Compound & Space group & Method & Remark & Result \\
\hline
(101)-oriented SrIr2In5 surface & Immm, #71 & ML-r²SCAN & - & meta-GGA (r2SCAN) adsorption energy for *F -1.8 eV \\
Hf5FeCo4Sn & I4mm & ML-r²SCAN & - & bulk modulus B 148 GPa \\
TaSn2 on α-Ga2O3(0001) & - & ML-r²SCAN with HSE06 band edges & this method failed a lab check & n-type barrier height 1.1 eV \\
CaMnRu3Au3O12 & I4mm, #107 & ML-r²SCAN+U & - & bulk modulus B 166 GPa \\